According to ML-r²SCAN+rVV10 with HSE06 band edges, Co2AlSi2 (0001)/TaON (111) (remark: this method failed a lab check) has an n-type barrier height of 0.31 eV. At the ML-r²SCAN+rVV10 with HSE06 band edges level, SiTe2 (0001)/LiCl (100), fit 2 (remark: this method failed a lab check) shows an n-type barrier height of 4.69 eV. According to ML-r²SCAN+rVV10 with HSE06 band edges, CoPt (001)/TiS2 (0001) (remark: this method failed a lab check) has an n-type barrier height of 0.19 eV. According to ML-r²SCAN+rVV10 with HSE06 band edges, Fm-3m YSb(100) on Pnma GdAlO3(001) (remark: this method failed a lab check; 4f levels left out) has an n-type barrier height of 2.80 eV. According to ML-r²SCAN+rVV10 with HSE06 band edges, YH2 (111)/MgSe (100) (remark: this method failed a lab check) has an n-type barrier height of 0.03 eV. At the ML-r²SCAN+rVV10 with HSE06 band edges level, Al (111)/InGaO3 (11-20) (remark: this method failed a lab check) shows an n-type barrier height of -0.22 eV. At the ML-r²SCAN+rVV10 with HSE06 band edges level, Cr3Si (100)/Cu2CdSiTe4 (001) (remark: this method failed a lab check) shows an n-type barrier height of 0.80 eV. According to ML-r²SCAN+rVV10 with HSE06 band edges, Sr3SnO (110)/CaGeN2 (110) (remark: this method failed a lab check) has an n-type barrier height of 1.92 eV. According to ML-r²SCAN+rVV10 with HSE06 band edges, Ti2GaN (10-10)/AlN (10-10) (remark: this method failed a lab check) has an n-type barrier height of 2.63 eV. At the ML-r²SCAN+rVV10 with HSE06 band edges level, MoP (10-10)/MgGeAs2 (110) (remark: this method failed a lab check) shows an n-type barrier height of 0.64 eV. At the ML-r²SCAN+rVV10 with HSE06 band edges level, hexagonal Co (0001)/MgCN2 (11-20) (remark: this method failed a lab check) shows an n-type barrier height of 2.33 eV. At the ML-r²SCAN+rVV10 with HSE06 band edges level, TaSi2 (10-10)/Dy2O3 (110) (remark: this method failed a lab check; 4f levels left out) shows an n-type barrier height of 1.37 eV.